Properties predicted by machine learning for materials that may not exist (not simulated directly):

We ran an ML model of a dielectric-dependent hybrid + spin-orbit coupling on a β-(InxGa1−x)2O3 (x = 0.25)/β-Al0.5In0.25Ga1.25O3 heterostructure, coherently strained to (001)-oriented β-Al0.25Ga1.75O3 (remark: this method failed a lab check) and found that its conduction band lineup (second layer measured from the first layer) is 0.55 eV.
When β-Al1.5In0.25Ga0.25O3/β-Al0.75In0.25GaO3 on β-Al0.25Ga1.75O3(010) is calculated with an ML model of a dielectric-dependent hybrid + spin-orbit coupling (remark: this method failed a lab check), the conduction band lineup (second layer measured from the first layer) is -0.46 eV.
We ran an ML model of a dielectric-dependent hybrid + spin-orbit coupling on a SrSnO3/BaSnxTi1−xO3 (x = 0.25) heterostructure, coherently strained to (001)-oriented Ba0.5Pb0.5ZrO3 (remark: this method failed a lab check) and found that its conduction band lineup (second layer measured from the first layer) is -0.02 eV.
When a LaScxIn1−xO3 (x = 0.75)/BaxPb1−xSnO3 (x = 0.5) heterostructure, coherently strained to (001)-oriented BaSnO3 is calculated with an ML model of a dielectric-dependent hybrid + spin-orbit coupling (remark: this method failed a lab check), the conduction band lineup (second layer measured from the first layer) is -3.37 eV.
When a KNbO3/NaTaSe3 heterostructure, coherently strained to (001)-oriented AgNbO3 is calculated with an ML model of a dielectric-dependent hybrid + spin-orbit coupling (remark: this method failed a lab check), the conduction band lineup (second layer measured from the first layer) is 0.47 eV.
We ran an ML model of a dielectric-dependent hybrid + spin-orbit coupling on La0.5Bi0.5ScO3/SrTiO3 on SrTiO3(001) (remark: this method failed a lab check) and found that its conduction band lineup (second layer measured from the first layer) is -0.97 eV.
When a LaScxLu1−xO3 (x = 0.75)/BaxPb1−xTiO3 (x = 0.5) heterostructure, coherently strained to (001)-oriented NdScO3 is calculated with an ML model of a dielectric-dependent hybrid + spin-orbit coupling (remark: this method failed a lab check), the conduction band lineup (second layer measured from the first layer) is -3.02 eV.
We ran an ML model of a dielectric-dependent hybrid + spin-orbit coupling on a SrSnxTi1−xO3 (x = 0.75)/CaSnO3 heterostructure, coherently strained to (001)-oriented Y0.5Bi0.5ScO3 (remark: this method failed a lab check) and found that its conduction band lineup (second layer measured from the first layer) is -0.72 eV.
We ran an ML model of a dielectric-dependent hybrid + spin-orbit coupling on a La0.5Bi0.5Al0.5Lu0.5O3/AgTaxSb1−xO3 (x = 0.25) heterostructure, coherently strained to (001)-oriented KTa0.25Nb0.75O3 (remark: this method failed a lab check) and found that its conduction band lineup (second layer measured from the first layer) is -2.18 eV.
When β-In0.5Ga1.5O3/β-Al1.25In0.5Ga0.25O3 on β-In0.25Ga1.75O3(010) is calculated with an ML model of a dielectric-dependent hybrid + spin-orbit coupling (remark: this method failed a lab check), the conduction band lineup (second layer measured from the first layer) is 0.88 eV.
We ran an ML model of a dielectric-dependent hybrid + spin-orbit coupling on a BaSnO3/BiLuO3 heterostructure, coherently strained to (001)-oriented KTaO3 (remark: this method failed a lab check) and found that its conduction band lineup (second layer measured from the first layer) is 1.83 eV.
When a SrSnO3/KTaO3 heterostructure, coherently strained to (001)-oriented NdScO3 is calculated with an ML model of a dielectric-dependent hybrid + spin-orbit coupling (remark: this method failed a lab check), the conduction band lineup (second layer measured from the first layer) is -0.23 eV.
When a CaZrO3/YScO3 heterostructure, coherently strained to (001)-oriented CaZr0.5Ge0.5O3 is calculated with an ML model of a dielectric-dependent hybrid + spin-orbit coupling (remark: this method failed a lab check), the conduction band lineup (second layer measured from the first layer) is 1.17 eV.
When Y0.5Bi0.5LuO3/BaTiO3 on SrZrO3(001) is calculated with an ML model of a dielectric-dependent hybrid + spin-orbit coupling (remark: this method failed a lab check), the conduction band lineup (second layer measured from the first layer) is -1.80 eV.
When Sr0.5Pb0.5Zr0.75Ti0.25O3/BaTiO3 on LSAT(001) is calculated with an ML model of a dielectric-dependent hybrid + spin-orbit coupling (remark: this method failed a lab check), the conduction band lineup (second layer measured from the first layer) is -0.94 eV.
When SrSnO3/La0.5Y0.5Al0.5Sc0.5O3 on LaScO3(001) is calculated with an ML model of a dielectric-dependent hybrid + spin-orbit coupling (remark: this method failed a lab check), the conduction band lineup (second layer measured from the first layer) is 2.69 eV.
We ran an ML model of a dielectric-dependent hybrid + spin-orbit coupling on a β-Al0.25In0.5Ga1.25O3/β-AlInxGa1−xO3 (x = 0.5) heterostructure, coherently strained to (010)-oriented β-In0.25Ga1.75O3 (remark: this method failed a lab check) and found that its conduction band lineup (second layer measured from the first layer) is 0.34 eV.
We ran an ML model of a dielectric-dependent hybrid + spin-orbit coupling on a LaxY1−xScO3 (x = 0.5)/BaHfxSn1−xO3 (x = 0.75) heterostructure, coherently strained to (001)-oriented LaScO3 (remark: this method failed a lab check) and found that its conduction band lineup (second layer measured from the first layer) is -0.41 eV.
We ran an ML model of a dielectric-dependent hybrid + spin-orbit coupling on β-In0.5Ga1.5O3/β-AlGaO3 on β-Al0.75In0.5Ga0.75O3(010) (remark: this method failed a lab check) and found that its conduction band lineup (second layer measured from the first layer) is 1.42 eV.
We ran an ML model of a dielectric-dependent hybrid + spin-orbit coupling on a Ba0.5Ca0.5Zr0.75Sn0.25O3/KTaxNb1−xO3 (x = 0.25) heterostructure, coherently strained to (001)-oriented PbHf0.75Ti0.25O3 (remark: this method failed a lab check) and found that its conduction band lineup (second layer measured from the first layer) is -2.57 eV.
When β-In0.25Ga1.75O3/β-Al0.75In0.5Ga0.75O3 on β-Al1.25Ga0.75O3(010) is calculated with an ML model of a dielectric-dependent hybrid + spin-orbit coupling (remark: this method failed a lab check), the conduction band lineup (second layer measured from the first layer) is 0.16 eV.
When a β-AlGaO3/β-Y2O3 heterostructure, coherently strained to (−201)-oriented β-Al0.5In0.25Ga1.25O3 is calculated with an ML model of a dielectric-dependent hybrid + spin-orbit coupling (remark: this method failed a lab check), the conduction band lineup (second layer measured from the first layer) is 1.09 eV.
We ran an ML model of a dielectric-dependent hybrid + spin-orbit coupling on a SrxPb1−xSnO3 (x = 0.5)/BaxPb1−xHfO3 (x = 0.5) heterostructure, coherently strained to (001)-oriented SrHf0.75Ti0.25O3 (remark: this method failed a lab check) and found that its conduction band lineup (second layer measured from the first layer) is 0.97 eV.
We ran an ML model of a dielectric-dependent hybrid + spin-orbit coupling on a β-Al0.5In0.25Ga1.25O3/β-AlxIn1−xGaO3 (x = 0.75) heterostructure, coherently strained to (010)-oriented β-Al0.25Ga1.75O3 (remark: this method failed a lab check) and found that its conduction band lineup (second layer measured from the first layer) is 0.30 eV.